# Estimates from a network trained on simulations for materials that may not exist (not calculations)

Compound, Symmetry, Functional, Drude plasma energy ħΩ_p [eV]
MgRhYZn₂, "I4₁/amd, tetragonal", ML-r²SCAN, 4.51